# ML estimates for known or invented materials (not calculations)

ML-r2SCAN meta-GGA run on AgW electrode on a-Al2O3, with 7 O/nm² at the interface (remark: a learned potential made the glass; this method failed a lab check) finished: effective work function = 5.19 eV
ML-r2SCAN meta-GGA run on BaTi electrode on a-ZrO2 (remark: a learned potential made the glass; this method failed a lab check) finished: effective work function = 3.55 eV
ML-r2SCAN meta-GGA run on Ag3Mg electrode on a-ZrO2 (remark: a learned potential made the glass; this method failed a lab check) finished: effective work function = 3.75 eV
ML-r2SCAN meta-GGA run on crystalline MoTiC2 electrode on a-HfSiO4, with 4.5 O/nm² at the interface (remark: a learned potential made the glass; this method failed a lab check) finished: effective work function = 4.30 eV
ML-r2SCAN meta-GGA run on crystalline Hf3MoC4 on amorphous HfO2 with 7 O/nm² between them (remark: a learned potential made the glass; this method failed a lab check) finished: effective work function = 3.87 eV
ML-r2SCAN meta-GGA run on Zr3Au electrode on a-HfO2 (remark: a learned potential made the glass; this method failed a lab check) finished: effective work function = 3.52 eV
ML-r2SCAN meta-GGA run on CoTc electrode on a-Al2O3, with 7 O/nm² at the interface (remark: a learned potential made the glass; this method failed a lab check) finished: effective work function = 5.61 eV
ML-r2SCAN meta-GGA run on Hf3V electrode on a-HfO2, with 7 O/nm² at the interface (remark: a learned potential made the glass; this method failed a lab check) finished: effective work function = 3.50 eV
ML-r2SCAN meta-GGA run on crystalline HfNbC2 electrode on a-SiO2 (remark: a learned potential made the glass; this method failed a lab check) finished: effective work function = 3.88 eV
ML-r2SCAN meta-GGA run on crystalline SiC electrode on a-ZrO2 (remark: a learned potential made the glass; this method failed a lab check) finished: effective work function = 3.90 eV
ML-r2SCAN meta-GGA run on In3Pt electrode on a-HfO2, with 7 O/nm² at the interface (remark: a learned potential made the glass; this method failed a lab check) finished: effective work function = 4.99 eV
ML-r2SCAN meta-GGA run on crystalline TiZr electrode on a-SiO2 (remark: a learned potential made the glass; this method failed a lab check) finished: effective work function = 3.60 eV
ML-r2SCAN meta-GGA run on Ba3Ca on amorphous HfO2 with 2 O/nm² between them (remark: a learned potential made the glass; this method failed a lab check) finished: effective work function = 3.28 eV
ML-r2SCAN meta-GGA run on crystalline Al3V electrode on a-Al2O3, with 4.5 O/nm² at the interface (remark: a learned potential made the glass; this method failed a lab check) finished: effective work function = 3.54 eV
ML-r2SCAN meta-GGA run on crystalline MoW on amorphous ZrO2 (remark: a learned potential made the glass; this method failed a lab check) finished: effective work function = 3.98 eV
ML-r2SCAN meta-GGA run on Hf3Nb electrode on a-Al2O3 (remark: a learned potential made the glass; this method failed a lab check) finished: effective work function = 3.68 eV
ML-r2SCAN meta-GGA run on Pb3Ti on amorphous Al2O3 (remark: a learned potential made the glass; this method failed a lab check) finished: effective work function = 4.03 eV
ML-r2SCAN meta-GGA run on BaSr on amorphous HfO2 (remark: a learned potential made the glass; this method failed a lab check) finished: effective work function = 3.24 eV
ML-r2SCAN meta-GGA run on Sn3Ti on amorphous HfO2 with 2 O/nm² between them (remark: a learned potential made the glass; this method failed a lab check) finished: effective work function = 4.06 eV
ML-r2SCAN meta-GGA run on crystalline NbAlN2 on amorphous HfO2 (remark: a learned potential made the glass; this method failed a lab check) finished: effective work function = 3.92 eV
ML-r2SCAN meta-GGA run on largely disordered Hf3Ru electrode on a-HfO2, with 2 O/nm² at the interface (remark: a learned potential made the glass; this method failed a lab check) finished: effective work function = 3.58 eV
ML-r2SCAN meta-GGA run on Pt3Ca electrode on a-HfO2 (remark: a learned potential made the glass; this method failed a lab check) finished: effective work function = 4.04 eV
ML-r2SCAN meta-GGA run on ReBi electrode on a-ZrO2 (remark: a learned potential made the glass; this method failed a lab check) finished: effective work function = 4.29 eV
ML-r2SCAN meta-GGA run on MgPd on amorphous Al2O3 (remark: a learned potential made the glass; this method failed a lab check) finished: effective work function = 3.70 eV
ML-r2SCAN meta-GGA run on Ni3Al electrode on a-HfO2 (remark: a learned potential made the glass; this method failed a lab check) finished: effective work function = 4.09 eV
ML-r2SCAN meta-GGA run on AgZr electrode on a-HfO2 (remark: a learned potential made the glass; this method failed a lab check) finished: effective work function = 3.58 eV
ML-r2SCAN meta-GGA run on TaPd electrode on a-Al2O3 (remark: a learned potential made the glass; this method failed a lab check) finished: effective work function = 4.31 eV
ML-r2SCAN meta-GGA run on crystalline Nb3Ti electrode on a-HfO2, with 7 O/nm² at the interface (remark: a learned potential made the glass; this method failed a lab check) finished: effective work function = 3.92 eV
ML-r2SCAN meta-GGA run on crystalline Ni3Al electrode on a-HfO2 (remark: a learned potential made the glass; this method failed a lab check) finished: effective work function = 4.36 eV
ML-r2SCAN meta-GGA run on crystalline Ni3Pt electrode on a-ZrO2, with 2 O/nm² at the interface (remark: a learned potential made the glass; this method failed a lab check) finished: effective work function = 5.01 eV
ML-r2SCAN meta-GGA run on TlTa on amorphous HfO2 (remark: a learned potential made the glass; this method failed a lab check) finished: effective work function = 3.96 eV
ML-r2SCAN meta-GGA run on ReSr electrode on a-Al2O3 (remark: a learned potential made the glass; this method failed a lab check) finished: effective work function = 3.26 eV